Machine-learning estimates, not calculations

{"compound": "zinc-blende AlAs", "space_group": "F-43m", "system": "Be occupying one Al site immediately neighbouring S occupying one As site", "method": "ML-HSE06", "binding energy of the neutral pair [eV]": 2.72}
{"compound": "zinc-blende GaAs", "system": "Ca on Ga's site next to interstitial Na", "method": "ML-HSE06", "binding energy, neutral complex from neutral partners [eV]": 1.79}